CuScSe2 (space group C2/m, monoclinic); ML-r2SCAN meta-GGA; electronic part of the relative permittivity (ε_el): 10.2
Si0.125Ge0.875/In0.5625Al0.4375As on InP(001); ML-HSE06+SOC (remark: this method failed a lab check); conduction band offset ΔE_c (positive if lower in Si0.125Ge0.875): 0.23 eV
Np2RaK2O7 (space group I4/mmm, tetragonal); ML-r2SCAN meta-GGA; conduction-band effective mass: 5.5 mₑ
solid solution of tin in tungsten at a temperature of 700 K; ML-r2SCAN meta-GGA; segregation free energy at grain boundaries (ΔF_seg): -1.54 eV
Al3Ni on amorphous Al2O3 with 2 O/nm² between them; ML-r2SCAN meta-GGA (remark: a learned potential made the glass; this method failed a lab check); eWF: 3.65 eV
NbAg3O4 (space group C2/c, monoclinic); ML-GW (G0W0@r²SCAN); estimated band gap: 2.16 eV
MnCu2Te2 (space group F-43m, cubic); ML-r²SCAN+rVV10; bulk modulus K: 67 GPa
TlNa4F7 (space group F-43m, cubic); ML-r2SCAN meta-GGA; E_form: -2.64 eV atom⁻¹